Machine-learning estimates, not calculations

With surrogate HSE06, we obtain for the H–In complex (H<sub>i</sub>–In<sub>Zr</sub>) in monoclinic zirconia (remark: shallow levels aren't counted) a trap depth E<sub>c</sub> − E<sub>t</sub> (+1/0) of 4.83 eV. Calculations on the vacancy–Li complex (VLa–LiLa) in hexagonal lanthanum oxide with estimated HSE06 (remark: shallow levels aren't counted) yield a trap depth E<sub>c</sub> − E<sub>t</sub> (-1/-3) of 3.68 eV. With estimated HSE06, we obtain for the complex formed by vanadium in an interstitial position and Cl in an interstitial position in beta-gallium oxide (remark: shallow levels aren't counted) a trap depth E<sub>c</sub> − E<sub>t</sub> (+1/0) of 0.64 eV. Calculations on the Cr–As complex (Cr<sub>i</sub>–As<sub>Ga</sub>) in gallium arsenide with estimated HSE06 (remark: shallow levels aren't counted) yield a trap depth E<sub>c</sub> − E<sub>t</sub> (+1/0) of 0.43 eV. Calculations on Ti on Mg's site next to interstitial Ni in MgO (space group Fm-3m) with ML-estimated HSE06 (remark: shallow levels aren't counted) yield a trap depth E<sub>c</sub> − E<sub>t</sub> (0/-1) of 0.1 eV. With ML-predicted HSE06, we obtain for the complex formed by vanadium in an interstitial position and H in an interstitial position in monoclinic hafnium oxide (space group P2<sub>1</sub>/c) (remark: shallow levels aren't counted) a trap depth E<sub>c</sub> − E<sub>t</sub> (0/-1) of 1.15 eV. Calculations on the Mn–Ge complex (Mn<sub>i</sub>–Ge<sub>C</sub>) in cubic diamond (carbon) with surrogate HSE06 (remark: shallow levels aren't counted) yield a trap depth E<sub>c</sub> − E<sub>t</sub> (+2/+1) of 3.58 eV. Calculations on the Ca–C complex (CaW–CW) in 2H-tungsten diselenide with ML-predicted HSE06 (remark: shallow levels aren't counted) yield a trap depth E<sub>c</sub> − E<sub>t</sub> (-2/-3) of 0.19 eV.